amorphous Sb₀.₅Si₀.₂₇Ge₀.₂₃ by ML-r2SCAN+rVV10 (remark: a learned potential made the glass) -> Young modulus 52 GPa
Sr–B–O–N glass (24.4 at.% Sr, 21.6 at.% B, 48.6 at.% O and 5.4 at.% N) by ML-r2SCAN+rVV10 (remark: a learned potential made the glass) -> Young modulus 52 GPa
amorphous Al₀.₇₂Y₀.₂₁Si₀.₀₇O₁.₅₄ by ML-r2SCAN+rVV10 (remark: a learned potential made the glass) -> Young modulus 131 GPa
amorphous Hf₀.₇₁B₀.₁₇La₀.₁₂O₁.₈₆ by ML-r2SCAN+rVV10 (remark: a learned potential made the glass) -> Young modulus 124 GPa
amorphous Hf56Nb29Mo15 oxide by ML-r2SCAN+rVV10 (remark: a learned potential made the glass) -> Young modulus 103 GPa
amorphous Ti67Si33 oxide by ML-r2SCAN+rVV10 (remark: a learned potential made the glass) -> Young modulus 89 GPa
amorphous B59Si19H9N13 at 2.393 g/cm³ by ML-r2SCAN+rVV10 (remark: a learned potential made the glass) -> Young modulus 215 GPa
amorphous Al₀.₇₁Zn₀.₂₁Nb₀.₀₈O₁.₄₈ by ML-r2SCAN+rVV10 (remark: a learned potential made the glass) -> Young modulus 136 GPa
amorphous Se₀.₇₆As₀.₁₂Ge₀.₁₂ by ML-r2SCAN+rVV10 (remark: a learned potential made the glass) -> Young modulus 13 GPa
amorphous In₀.₈₆W₀.₀₉Sn₀.₀₅Ox by ML-r2SCAN+rVV10 (remark: a learned potential made the glass) -> Young modulus 102 GPa
amorphous Sn₀.₅₉Zn₀.₁₉Ga₀.₁₅In₀.₀₇O₁.₇ by ML-r2SCAN+rVV10 (remark: a learned potential made the glass) -> Young modulus 123 GPa
amorphous Co₀.₇₉Fe₀.₁₂B₀.₀₉ by ML-r2SCAN meta-GGA (remark: a learned potential made the glass; the modulus is about 15% above a fully relaxed glass's) -> Young modulus 159 GPa
amorphous W₀.₆₅B₀.₁₉Co₀.₁₆ by ML-r2SCAN meta-GGA (remark: a learned potential made the glass; the modulus is about 15% above a fully relaxed glass's) -> Young modulus 247 GPa
amorphous Si67Ti20Ge13 oxide by ML-r2SCAN+rVV10 (remark: a learned potential made the glass) -> Young modulus 60 GPa
amorphous Hf₀.₈₃Nb₀.₁Si₀.₀₇Ox by ML-r2SCAN+rVV10 (remark: a learned potential made the glass) -> Young modulus 136 GPa
amorphous silicon hafnium oxynitride (Si₀.₈₈Hf₀.₁₂O₀.₇₆₂N₀.₈₂₅) by ML-r2SCAN+rVV10 (remark: a learned potential made the glass) -> Young modulus 160 GPa
amorphous La₀.₈Al₀.₁₂Si₀.₀₈Ox by ML-r2SCAN+rVV10 (remark: a learned potential made the glass) -> Young modulus 81 GPa
amorphous yttrium silicon lanthanum oxynitride (Y₀.₃₆Si₀.₃₅La₀.₂₉O₁.₁₇₇N₀.₃₃₂) by ML-r2SCAN+rVV10 (remark: a learned potential made the glass) -> Young modulus 96 GPa
amorphous titanium tungsten oxynitride (Ti₀.₇₄W₀.₂₆O₀.₈₆₁N₀.₉₃₃) by ML-r2SCAN+rVV10 (remark: a learned potential made the glass) -> Young modulus 141 GPa
amorphous silicon yttrium calcium oxynitride (Si₀.₆₄Y₀.₃₁Ca₀.₀₅O₁.₃₉₆N₀.₂₆₆) by ML-r2SCAN+rVV10 (remark: a learned potential made the glass) -> Young modulus 99 GPa
amorphous Lu₀.₅₇La₀.₄₃Ox by ML-r2SCAN+rVV10 (remark: a learned potential made the glass) -> Young modulus 95 GPa
amorphous potassium barium magnesium silicon oxynitride (K₀.₄₅Ba₀.₂Mg₀.₁₉Si₀.₁₆O₀.₇₂₇N₀.₁₃₉) by ML-r2SCAN+rVV10 (remark: a learned potential made the glass) -> Young modulus 44 GPa
amorphous In₀.₃₈Hf₀.₂₇Zr₀.₂₃Si₀.₁₂O₁.₈₁ by ML-r2SCAN+rVV10 (remark: a learned potential made the glass) -> Young modulus 117 GPa
amorphous W₀.₆₅Ba₀.₃₅ by ML-r2SCAN meta-GGA (remark: a learned potential made the glass; the modulus is about 15% above a fully relaxed glass's) -> Young modulus 37 GPa
amorphous Nb₀.₅₆Ti₀.₂₄Mg₀.₂O₂.₀₈ by ML-r2SCAN+rVV10 (remark: a learned potential made the glass) -> Young modulus 91 GPa
amorphous Si77Ge23 oxynitride with 27% N by ML-r2SCAN+rVV10 (remark: a learned potential made the glass) -> Young modulus 99 GPa
amorphous La84Zr11Hf5 oxide by ML-r2SCAN+rVV10 (remark: a learned potential made the glass) -> Young modulus 85 GPa
amorphous Ta₀.₅₂Al₀.₃₁Mg₀.₁₇O₁.₉₄ by ML-r2SCAN+rVV10 (remark: a learned potential made the glass) -> Young modulus 109 GPa
amorphous In₀.₈₆Nb₀.₀₈W₀.₀₆Ox by ML-r2SCAN+rVV10 (remark: a learned potential made the glass) -> Young modulus 101 GPa
amorphous Se₀.₄₅Sb₀.₃₇Te₀.₁₈ by ML-r2SCAN+rVV10 (remark: a learned potential made the glass) -> Young modulus 20 GPa
amorphous Mg78Sn22 oxide by ML-r2SCAN+rVV10 (remark: a learned potential made the glass) -> Young modulus 131 GPa
amorphous Ge44Ti36Mo20 oxide by ML-r2SCAN+rVV10 (remark: a learned potential made the glass) -> Young modulus 58 GPa